A fitted model's guesses for known or invented materials

ML-HSE06 run on BaY2Si3O10 (P-1), interstitial O (remark: further charges may be stable) finished: trap level Et − Ev (+1/0) = 1.17 eV
ML-r²SCAN with HSE06 band edges run on Ca(SCN)2 (C2/c), Ho on Ca's site (remark: further charges may be stable; 4f levels left out) finished: trap level Et − Ev (+1/0) = 3.24 eV
ML-DD-RSH-CAM run on AuOF (R-3), point defect Cl_F (remark: further charges may be stable) finished: trap level Et − Ev (+1/0) = 0.95 eV
ML-HSE06 run on BaSr2O3 (P-3m1), point defect F_O (remark: further charges may be stable) finished: trap level Et − Ev (+1/0) = 4.15 eV
ML-HSE06 run on LiLuTi2O6 (Pmc21), Mo on Lu's site (remark: further charges may be stable) finished: trap level Et − Ev (+1/0) = 3.40 eV
ML-HSE06 run on Pa3Rh3Sb4 (I-43d), point defect Te_Sb (remark: further charges may be stable) finished: trap level Et − Ev (+1/0) = 0.69 eV
ML-HSE06 run on BaMgSi (Pnma), interstitial Mg (remark: further charges may be stable) finished: trap level Et − Ev (+1/0) = 0.25 eV
ML-HSE06 run on Cd2GeS4 (I-42m), point defect S_i (remark: further charges may be stable) finished: trap level Et − Ev (+1/0) = 0.75 eV
ML-DD-RSH-CAM run on NaVO3 (P63cm), point defect Va_O (remark: further charges may be stable) finished: trap level Et − Ev (+1/0) = 4.74 eV
ML-HSE06 run on HgZnTe2 (I-42d), Te on Zn's site (remark: further charges may be stable) finished: trap level Et − Ev (+1/0) = 0.36 eV
ML-DD-RSH-CAM run on Li6Mn5SiSe10 (C2/c), interstitial Mn (remark: further charges may be stable) finished: trap level Et − Ev (+1/0) = 2.29 eV
ML-HSE06 run on B2O3 (R-3c), point defect N_O (remark: further charges may be stable) finished: trap level Et − Ev (+1/0) = 0.97 eV
ML-DD-RSH-CAM run on Cs3Dy15Ge5As2Se35 (P63), vanadium at the cesium position (remark: further charges may be stable; 4f levels left out) finished: trap level Et − Ev (+1/0) = 1.30 eV
ML-r²SCAN with HSE06 band edges run on Na2ZrTi3Cd2O11 (C2/m), point defect O_i (remark: further charges may be stable) finished: trap level Et − Ev (+1/0) = 1.10 eV
ML-r²SCAN+rVV10 with HSE06 band edges run on Ge4Se9 (Pca21), point defect As_Se (remark: further charges may be stable) finished: trap level Et − Ev (+1/0) = 0.73 eV
ML-HSE06 run on Cd2GeSiAs4 (I-4), point defect P_Si (remark: further charges may be stable) finished: trap level Et − Ev (+1/0) = 1.03 eV
ML-HSE06 run on PrNbO4 (C2/c), point defect Va_O (remark: further charges may be stable; 4f levels left out) finished: trap level Et − Ev (+1/0) = 3.86 eV
ML-r²SCAN+rVV10 with HSE06 band edges run on CsAsSe3 (P21/c), N on Se's site (remark: further charges may be stable) finished: trap level Et − Ev (+1/0) = 0.36 eV
ML-r²SCAN with HSE06 band edges run on BeSc2S4 (I222), point defect S_i (remark: further charges may be stable) finished: trap level Et − Ev (+1/0) = 0.50 eV
ML-HSE06 run on ordered CdSe0.5S0.5 (P-4m2), point defect Cl_Se (remark: further charges may be stable) finished: trap level Et − Ev (+1/0) = 1.73 eV
ML-DD-RSH-CAM run on LuAgSe2 (P212121), point defect Ag_i (remark: further charges may be stable) finished: trap level Et − Ev (+1/0) = 2.33 eV
ML-HSE06 run on ZnGa2Se2S2 (C2), point defect Al_Zn (remark: further charges may be stable) finished: trap level Et − Ev (+1/0) = 2.78 eV
ML-HSE06 run on CdInAsS (R3m), point defect Mn_Cd (remark: further charges may be stable) finished: trap level Et − Ev (+1/0) = 0.01 eV
ML-HSE06 run on Ag2MgSnS4 (I-4), Sr on Ag's site (remark: further charges may be stable) finished: trap level Et − Ev (+1/0) = 1.90 eV
ML-r²SCAN with HSE06 band edges run on B44C3 (P1), point defect B_i (remark: further charges may be stable) finished: trap level Et − Ev (+1/0) = 1.89 eV
ML-r²SCAN with HSE06 band edges run on PtS (P42/m), point defect Ta_Pt (remark: further charges may be stable) finished: trap level Et − Ev (+1/0) = 1.20 eV
ML-DD-RSH-CAM run on BaAg2MgV2Te8 (P-3), Ag vacancy (remark: further charges may be stable) finished: trap level Et − Ev (+1/0) = 0.07 eV
ML-r²SCAN+rVV10 with HSE06 band edges run on AgBSe2 (I-42d), B on Ag's site (remark: further charges may be stable) finished: trap level Et − Ev (+1/0) = 0.87 eV
ML-HSE06 run on BaTcF6 (R-3), point defect F_Tc (remark: further charges may be stable) finished: trap level Et − Ev (+1/0) = 1.11 eV
ML-DD-RSH-CAM run on K2Ba2US6 (C2/m), point defect Va_S (remark: further charges may be stable) finished: trap level Et − Ev (+1/0) = 2.71 eV
ML-r²SCAN with HSE06 band edges run on Sr4TiN4 (P-1), La on Sr's site (remark: further charges may be stable) finished: trap level Et − Ev (+1/0) = 2.03 eV